Approximate values from a learned model for real and hypothetical materials (not simulated directly):

Calculations on monoclinic LiScGe2O6 [C2/c] with ML-DFT-r2SCAN yield a hole effective mass of 3.8 mₑ.
With ML-DFT-r2SCAN, we obtain for tetragonal In6As2Se3S6 [P43212] a hole effective mass of 2.49 mₑ.
Calculations on Li3Ti2O5 [C2/m] with ML-r2SCAN+U yield a hole effective mass of 4.5 mₑ.
With ML-DFT-r2SCAN, we obtain for tetragonal Ag2BeZrS4 [I-4] a hole effective mass of 1.75 mₑ.
Calculations on ZrV2F8 [P2/m] with ML-r2SCAN+U yield a hole effective mass of 19.4 mₑ.
Calculations on orthorhombic Rb2Rh2Si3O10 [Cmc21] with ML-DFT-r2SCAN yield a hole effective mass of 7.6 mₑ.
Calculations on rhombohedral K4CaBr6 [R-3c] with ML-r2SCAN+rVV10 yield a hole effective mass of 6.4 mₑ.
With ML-r2SCAN+rVV10, we obtain for NaHBrCl [Cm] a hole effective mass of 2.49 mₑ.